Rough figures, taken from calculations and perturbed at random

We ran approximate HSE on the nitrogen–zinc complex (N_{O}–Zn_{In}) in cubic indium oxide and found that its trap level Et − Ev (3+/2+) is 1.5 eV.

We ran approximate HSE on the lanthanum–lanthanum complex (La_{Zr}–La_{Zr}) in monoclinic zirconia (remark: the host may rearrange around La_Zr–La_Zr(0)) and found that its trap level Et − Ev (0/2−) is 1.36 eV.

We ran approximate HSE on the carbon–yttrium complex (C_{O}–Y_{Hf}) in monoclinic hafnium oxide in P21/c (remark: C_O–Y_Hf(+5) has rearranged away from the named sites; C_O–Y_Hf(+5) may not be converged) and found that its trap level Et − Ev (5+/3+) is 2.65 eV.

We ran approximate HSE on S on C's site next to S on C's site in 4H-SiC in P63mc and found that its trap level Et − Ev (3+/2+) is 2.02 eV.

We ran approximate HSE on interstitial F next to interstitial H in wurtzite GaN in P63mc (remark: F_i–H_i(+2) can rearrange into a lower defect; F_i–H_i can rearrange into a lower defect) and found that its trap level Et − Ev (2+/+) is 0.07 eV.

We ran approximate HSE on the silicon–vacancy complex (Si_{Ga}–V_{O}) in IGZO in P2/m (atomically ordered alloy) and found that its trap level Et − Ev (3+/+) is 2.04 eV.

When the chlorine–zirconium complex (Cl_{O}–Zr_{Al}) in corundum (alumina) is calculated with approximate HSE, the trap level Et − Ev (+/0) is 6.81 eV.

We ran approximate HSE on Zn on Al's site next to a vacancy of N in wurtzite AlN in P63mc and found that its trap level Et − Ev (+/0) is 1.55 eV.

When the arsenic–zinc complex (As_{Si}–Zn_{Si}) in diamond cubic silicon in Fd-3m is calculated with approximate HSE, the trap level Et − Ev (+/0) is -0.39 eV.

When the tungsten–hydrogen complex (W_{Hf}–H_{i}) in HZO in Pc (atomically ordered alloy) is calculated with approximate HSE, the trap level Et − Ev (3+/2+) is 2.92 eV.